Task: estimate the ML-r²SCAN+U result for Pt2SnNi(AsO4)2 (C2/m).
Answer: shear modulus 37 GPa